README: all listed values are machine-learned estimates of what the stated method would give and should not be cited as calculations or measurements. Some random noise has been added.

The value we adopt for the ML-predicted r2SCAN segregation energy (best interface site versus semiconductor bulk, negative values favour pile-up) of substitutional In on the Si site at the plane of contact between La (fcc) and Si(111) (remark: an idealized interface) is about -1.3 eV.
This section concerns an interstitial Cr atom at the interface that Ge(111) forms with ZrSi2 (remark: an idealized interface), whose best-site segregation energy in ML-predicted r2SCAN is about -3.31 eV.
We report the ML-predicted r2SCAN best-site segregation energy for an interface between ZrSi2 (C49) and SiGe(001) containing Sb on a host lattice site (remark: an idealized interface) as -1.30 eV.
ML-predicted r2SCAN | Li on SiGe(110) with an extra Cl atom between lattice sites at the interface (remark: an idealized interface) | bulk-to-interface segregation energy | -5.4 eV
What does ML-predicted r2SCAN give for the dopant segregation energy (positive if the dopant prefers the semiconductor interior to every interface site) of a single vanadium interstitial at the plane of contact between Pd2Si (Fe2P type) and SiGe(110) (remark: an idealized interface)? -1.0 eV.
Using ML-predicted r2SCAN, we find that the bulk-to-interface segregation energy for an extra C atom between lattice sites at an interface site in the Tl/Si(001) stack (remark: an idealized interface) is -1.36 eV.
For the Ca2N/Si(111) interface with the Sn-on-Si substitution (remark: an idealized interface), the interfacial segregation energy expected from ML-predicted r2SCAN is about -0.17 eV.
The ML-predicted r2SCAN interfacial segregation energy (energy at the preferred interface site, taking the semiconductor interior as zero) for B on the Si sublattice at the interface of Mg on SiGe(001) (remark: an idealized interface) is -1.17 eV.
ML-predicted r2SCAN | an interstitial Sc atom at the boundary between Si(001) and a film of RuO2 (remark: an idealized interface) | segregation energy (minimum dopant energy over interface sites minus its energy within the semiconductor) | -3.86 eV
In the ML-predicted r2SCAN description of one Na atom in an interstitial position at the plane of contact between Y2In and SiGe(001) (remark: an idealized interface), the interface segregation energy is -0.3 eV.
Estimated interface segregation energy (referenced to the dopant inside the semiconductor, negative if the best interface site attracts it) for an interstitial Mn atom where Hf3Si2 meets Si(001) (remark: an idealized interface) (ML-predicted r2SCAN): -2.52 eV.
With exchange and correlation described by ML-predicted r2SCAN, the segregation energy (negative when the best interface site is more stable than a site inside the semiconductor) for Be on a host lattice site placed at the ZrSi-on-Ge(110) interface (remark: an idealized interface) is -1.0 eV.
We report the ML-predicted r2SCAN dopant segregation energy (best interface site relative to the semiconductor interior, negative if the interface is preferred) for an extra Na atom between lattice sites at the buried interface of amorphous Al0.6Ti0.4O1.7-covered Si(001) (remark: an idealized interface; a learned potential made the glass) as about -4.03 eV.
